Machine-learning estimates, not calculations

surrogate DFT-HSE06 predicts that a pair made of In incorporated on the Al sublattice and Mg incorporated on the Al sublattice (In_Al–Mg_Al) in theta-Al2O3 (remark: shallow levels aren't counted) has a transition level ε(+/0) measured from the VBM of 0.18 eV.

ML-predicted DFT-HSE06 predicts that a pair made of a substitutional Ga dopant and a substitutional Pd dopant (Ga_Si–Pd_Si) in c-Si (remark: shallow levels aren't counted) has a transition level ε(+/0) measured from the VBM of 0.45 eV.

ML-estimated DFT-HSE06 predicts that a pair made of a C-on-Si antisite and Na incorporated on the Si sublattice (C_Si–Na_Si) in 4H-SiC (remark: shallow levels aren't counted) has a transition level ε(+/0) measured from the VBM of 0.35 eV.

estimated DFT-HSE06 gives Ca on Ga's site next to Y on Ga's site in wurtzite GaN [P63mc] (remark: shallow levels aren't counted) a transition level ε(0/−) measured from the VBM of 0.55 eV.

estimated DFT-HSE06 gives a pair made of W incorporated on the Ga sublattice and an O interstitial (W_Ga–O_i) in monoclinic Ga2O3 (remark: shallow levels aren't counted) a transition level ε(+/0) measured from the VBM of 2.96 eV.

surrogate DFT-HSE06 gives Li on Hf's site next to interstitial N in HfO2 [Pca21] (remark: shallow levels aren't counted) a transition level ε(−/2−) measured from the VBM of 2.9 eV.

ML-predicted DFT-HSE06 gives Mn on Y's site next to interstitial F in cubic Y2O3 [Ia-3] (remark: shallow levels aren't counted) a transition level ε(2−/3−) measured from the VBM of 5.56 eV.